To the reader: each result here is what a machine-learned model estimates the named functional would give, not a calculation or measurement. Some random noise has been added.

In ML-r²SCAN, the minimum segregation energy (interface minus semiconductor interior, at the most favourable site) associated with Mn at an interstitial site in the interfacial region of ErAs/Si(001) (remark: an idealized interface) is -1.6 eV.
The ML-r²SCAN data give the dopant segregation energy (positive if the dopant prefers the semiconductor interior to every interface site) for one Mg atom in place of a host Ge atom at the Zr3Au/Ge(001) interface (remark: an idealized interface) as -2.1 eV.
ML-r²SCAN predicts the interfacial dopant segregation energy for an interface between Yb (fcc) and Si(111) containing the Mg-on-Si substitution (remark: an idealized interface) to be -1.3 eV.
For a system consisting of the a-SiO2/Ge(001) heterointerface hosting substitutional Si (remark: an idealized interface; a learned potential made the glass), the ML-r²SCAN best-site segregation energy is -1.70 eV.
Q: What is the ML-r²SCAN segregation energy (best interface site versus semiconductor bulk, negative values favour pile-up) for a single Ga atom replacing Ge sitting between the Hf3Si2 film and the Ge(111) surface (remark: an idealized interface)? A: -0.3 eV.
Applied to the P_Ge substitutional defect located at the Ge(001)/HfGe2 boundary (remark: an idealized interface), ML-r²SCAN gives the best-site segregation energy (interface minus semiconductor interior) as -2.02 eV.
What does ML-r²SCAN give for the interfacial dopant segregation energy of one Pt atom in an interstitial position at the interface of Si(001) with an overlayer of a-Hf0.5Zr0.5O1.45N0.36 (remark: an idealized interface; a learned potential made the glass)? -1.4 eV.
Checked the ML-r²SCAN interface segregation energy for an interstitial Cr atom located at the Si(001)/Ni3Ge (Cu3Au type) boundary (remark: an idealized interface) and got -1.7 eV.
In the case of one Zr atom in an interstitial position at the interface of Pb (fcc) on Si(110) (remark: an idealized interface), the segregation energy per atom (most stable interface position minus a position inside the semiconductor) from ML-r²SCAN is -2.23 eV.
Property: interface segregation energy (referenced to the dopant inside the semiconductor, negative if the best interface site attracts it); system: an interface between CoSi2 and Ge(110) containing one Ti atom in an interstitial position (remark: an idealized interface); ML-r²SCAN value: -3.7 eV.
The predicted segregation energy (negative when the best interface site is more stable than a site inside the semiconductor) for the Fe interstitial placed at the Li-on-SiGe(001) interface (remark: an idealized interface), using ML-r²SCAN, is -1.6 eV.
For Sb on a host lattice site at the interface between La5Si3 and Si(001) (remark: an idealized interface), ML-r²SCAN gives the energy of segregation (dopant at the optimal interface site minus dopant in the semiconductor) as -1.56 eV.
The predicted segregation energy per dopant atom for interstitial N sitting between the Cu (fcc) film and the Ge(110) surface (remark: an idealized interface), using ML-r²SCAN, is about -1.37 eV.
In the ML-r²SCAN description of F at an interstitial site at the plane of contact between a-Ti0.6Zn0.4O1.6 and SiGe(001) (remark: an idealized interface; a learned potential made the glass), the interfacial segregation energy is -1.1 eV.
